Surrogate-model predictions for real and hypothetical materials (not first-principles results)

MgNa2O4 (I41/a) by ML-DFT-r2SCAN => electronic polarisability 7.2 Å³ per formula unit
intermetallic Ca₆RhZn₅ (Cmmm) by ML-DFT-r2SCAN => interband ε2 (1 eV) 16.9